Surrogate-model predictions

monoclinic Nb2Se3(10-1) on orthorhombic Ca2SnO4(101) / surrogate r²SCAN+rVV10 (remark: this method failed a lab check: work of separation) / work of separation W_sep: 0.95 J m-2
orthorhombic NiSi(001) on hexagonal PtSn(10-11) / surrogate r²SCAN+rVV10 / work of separation W_sep: 2.87 J m-2
fcc Pd(100) on delafossite PtCoO2(0001) / surrogate r²SCAN+rVV10 / work of separation W_sep: 4.8 J m-2
K(110) on WSi2(110) (molybdenum disilicide structure) / surrogate r²SCAN+rVV10 (remark: this method has passed no lab check, and failed one on pairs that react) / work of separation W_sep: 1.03 J m-2
Fm-3m TaC(100) on P63/mmc Zr(0001) / surrogate r²SCAN+rVV10 / work of separation W_sep: 3.51 J m-2
orthorhombic V6Si5(110) on orthorhombic ScAlN2(010) [wurtzite (10-10)] / surrogate r²SCAN+rVV10 (remark: this method failed a lab check: work of separation) / work of separation W_sep: 2.36 J m-2
orthorhombic ZrTe5(010) on cubic LaH2(111) / surrogate r²SCAN+rVV10 / work of separation W_sep: 1.41 J m-2
δ-Ni2Si(101) on rhombohedral TlSbTe2(0001) / surrogate r²SCAN+rVV10 (remark: this method failed a lab check: work of separation) / work of separation W_sep: 0.86 J m-2
hexagonal Ho(10-10) on TiO2(100) [P42/mnm] / surrogate r²SCAN+rVV10 (remark: this method failed a lab check: work of separation) / work of separation W_sep: 2.83 J m-2
rutile RuO2(100) on sulvanite-type Cu3VSe4(110) / surrogate r²SCAN+rVV10 (remark: this method failed a lab check: work of separation) / work of separation W_sep: 1.04 J m-2
P-421m BaS3(100) on R-3m RbLuSe2(0001) / surrogate r²SCAN+rVV10 / work of separation W_sep: 0.5 J m-2
tetragonal TaP(001) on ε-Cu15Si4(100) / surrogate r²SCAN+rVV10 / work of separation W_sep: 4.14 J m-2